Estimated by a model fitted to DFT

Compound	Space group	Case	Theory	Remark	Result
zinc-blende aluminum arsenide	-	K_i–V_As complex	surrogate HSE06	shallow levels aren't counted	(0/-1) thermodynamic transition level above the valence band edge 2.02 eV
theta-alumina	-	In_Al–Ga_O complex	ML-HSE06	shallow levels aren't counted	(+3/+1) thermodynamic transition level above the valence band edge 2.51 eV
ferroelectric orthorhombic hafnium oxide	-	Ta_Hf–Na_Hf complex	ML-HSE06	-	pairing energy (energy cost of separating the pair) for Na_Hf′′′ + Ta_Hf× ⇌ (Na_Hf-Ta_Hf)′′′ 0.21 eV
4H-SiC	P63mc	Be on C's site next to In on C's site	ML-predicted HSE06	-	pairing energy (energy cost of separating the pair) for Be_C′ + In_C× ⇌ (Be_C-In_C)′ 1.49 eV